Machine-learning estimates, not calculations

monoclinic HfO2, nearest-neighbour pair of Be on the Hf sublattice and the C-on-O substitution | surrogate HSE06 (remark: shallow levels aren't counted) | +2/0 ionization level above the VBM: 3.51 eV